# Neural-network predictions for known or invented materials

| Crystal | Method | Remark | Material density [g/cm³] |
|---|---|---|---|
| tungsten-zinc glass (58 at.% W and 42 at.% Zn) | ML-DFT (r2SCAN) | a learned potential made the glass | 14.6 |
| amorphous Al-Hf-Si-O (cation ratio Al:Hf:Si = 52:26:22) | ML-r²SCAN+rVV10 | a learned potential made the glass | 4.8 |